Machine-learning estimates, not calculations

When a ThNi2 (10-11) [P6/mmm]/ZnAs (010) [Pbca] stack is calculated with ML-predicted r2SCAN+rVV10 (remark: this method failed a lab check: work of separation), the work of separation per unit area is 1.99 J m-2.